Estimated by a model fitted to DFT

formula; case; functional; diffusion barrier [eV]
ZrO2; Zr-site Lu with an adjacent Zr vacancy with charge -5, tetragonal; estimated HSE06; 3.23